Estimates, from a fitted model

# ML-estimated enthalpy of formation [eV/atom]; ML-estimated volume per atom [Å³ per atom]; ML-estimated θ_D [K]; ML-estimated total thermal conductivity [W/(m K)]; ML-estimated highest Γ-point phonon frequency [cm⁻¹]
Tl2CoF4, -2.02 16.99 202 1.03 436
cubic FeNb3 (space group #221), -0.05 16.25 377 19.5 284
Gd3Zn2Cl13, -2.24 24.7 213 1.04 297
monoclinic CsVS3 (space group #15), -1.13 28.4 162 0.95 514
cubic Mo0.2La0.8N0.98 (space group #225), -1.41 16.73 341 2.41 629
LiTlS, -0.84 22.1 160 1.03 360
B2O7SnSr2, -2.87 12.16 467 3.15 1289
Li1.7In0.3 (space group Fd-3m), -0.16 19.18 274 35.1 388
Li2S8Sn3Zn, -0.82 21.0 287 1.58 389
Na2Ge3, -0.14 24.1 250 1.62 287
CsIn4, -0.22 32.6 158 20.4 139
WN0.564Al0.376, -0.33 12.14 386 15.3 634
Sr3AlSe4Cl, -2.06 27.2 233 0.82 382
Co0.94Ni0.06As2.92, -0.24 17.14 410 9.7 332
Fe2BeO4, -2.08 9.59 658 9.9 834
Ba3In4O9, -2.30 15.87 323 3.21 640
Ge2Lu, -0.62 19.60 284 18.2 226
Mn15P26, -0.46 13.36 641 7.8 491
CoBF6, -2.56 11.95 338 3.21 1000
TiGe, -0.68 16.14 473 7.8 335
Y2SeO2, -3.57 17.14 415 8.2 443
Ba3BiNb3O12, -2.92 14.68 353 0.98 850
Ni2SnSe4, -0.41 19.92 233 2.63 249
CsReSe4, -0.59 32.3 117 1.00 320
V7In3, -0.01 15.87 371 7.4 305
Ni5Ag, 0.05 11.94 377 103 286
CaNiOS, -1.78 16.00 338 4.57 580
CsAuCl4, -1.09 31.0 111 0.69 375
HfAlZn2, -0.40 16.37 370 52 287
Sr2CdMoO6, -2.49 13.57 378 2.12 805
NaReS4, -0.59 22.8 188 2.20 486
SiO12Cl4, -0.39 14.66 282 2.38 1187